Surrogate-model predictions

## Im-3m Mo(100) on P-43m Cu3TaSe4(110)
estimated r²SCAN+rVV10 results
remark: this method failed a lab check: work of separation
work of separation (WoS): 2.55 J/m²

## osmium diboride (210)–nickel monoaluminide (110) interface
estimated r²SCAN+rVV10 results
remark: this method has passed no lab check, and failed one on pairs that react
interfacial cleavage energy: 3.18 J/m²

## I4/mmm Hf3Te2(001) on I41/a SrMoO4(001)
estimated r²SCAN+rVV10 results
remark: this method failed a lab check: work of separation
work of separation (WoS): 0.42 J/m²

## Hf-ended strontium hafnate (010)–sodium(110) interface
estimated r²SCAN+rVV10 results
remark: this method failed a lab check: a work of adhesion's change between two substrates
interfacial cleavage energy: 0.72 J/m²

## Fm-3m Pt(110) on P63/mmc WS2(0001)
estimated r²SCAN+rVV10 results
remark: this method failed a lab check: work of separation
work of separation (WoS): 1.61 J/m²

## zinc selenide (111)A [F-43m]/NaTmS2(0001) [R-3m] interface
estimated r²SCAN+rVV10 results
work of separation (WoS): 0.59 J/m²

## ditantalum silicide (112)–lanthanum(001) interface
estimated r²SCAN+rVV10 results
remark: this method has passed no lab check, and failed one on pairs that react
interfacial cleavage energy: 2.77 J/m²

## ScPt(111) [Pm-3m]/SiC2N4(111) [Pn-3m] interface
estimated r²SCAN+rVV10 results
remark: this method failed a lab check: work of separation
work of separation (WoS): 1.8 J/m²

## iron platinum (101) [P4/mmm]/ruthenium(10-10) [P63/mmc] interface
estimated r²SCAN+rVV10 results
work of separation (WoS): 4.15 J/m²

## silver gallium sulfide (101) [I-42d]/strontium cyanamide (01-12) [R-3m] interface
estimated r²SCAN+rVV10 results
work of separation (WoS): 0.66 J/m²

## CuScS2(11-20) [P3m1]/CaPtO3(011) [Cmcm] interface
estimated r²SCAN+rVV10 results
work of separation (WoS): 1.73 J/m²

## zirconium ditelluride (0001) [P-3m1]/zirconium silicon sulfide (001) [P4/nmm] interface
estimated r²SCAN+rVV10 results
work of separation (WoS): 0.35 J/m²

## PdHg(110) [P4/mmm]/Ru7B3(0001) [P63mc] interface
estimated r²SCAN+rVV10 results
work of separation (WoS): 2.9 J/m²

## P6/mmm LaCu2(10-11) on P-6m2 TaN(10-10)
estimated r²SCAN+rVV10 results
work of separation (WoS): 2.23 J/m²

## LaPd3(100) [Pm-3m]/nickel(110) [Fm-3m] interface
estimated r²SCAN+rVV10 results
work of separation (WoS): 3.44 J/m²

## Fm-3m ThSe(100) on I-4 Zr3Te(100)
estimated r²SCAN+rVV10 results
work of separation (WoS): 1.76 J/m²

## cadmium sulfide (100) [F-43m]/NaInSe2(10-14) [R-3m] interface
estimated r²SCAN+rVV10 results
work of separation (WoS): 0.65 J/m²

## yttrium dihydride (111) [Fm-3m]/LaMg2(100) [Fd-3m] interface
estimated r²SCAN+rVV10 results
work of separation (WoS): 1.26 J/m²

## indium(101) [I4/mmm]/niobium diarsenide (10-1) [C2/m] interface
estimated r²SCAN+rVV10 results
work of separation (WoS): 1.25 J/m²

## AlTi4N3(0001) [P63/mmc]/boron subarsenide (01-12) [R-3m] interface
estimated r²SCAN+rVV10 results
remark: this method failed a lab check: work of separation
work of separation (WoS): 4.87 J/m²

## Fm-3m TiN(100) on Pnma Pd3B(110)
estimated r²SCAN+rVV10 results
work of separation (WoS): 1.88 J/m²

## Sr3SnO(100) [Pm-3m]/FeCo(110) [Pm-3m] interface
estimated r²SCAN+rVV10 results
work of separation (WoS): 2.06 J/m²

## gallium phosphide (110) [F-43m]/magnesium germanium nitride (010) [Pna21] interface
estimated r²SCAN+rVV10 results
work of separation (WoS): 1.45 J/m²

## yttrium dodecaboride (111) [Fm-3m]/ZrNi3(0001) [P63/mmc] interface
estimated r²SCAN+rVV10 results
work of separation (WoS): 5.43 J/m²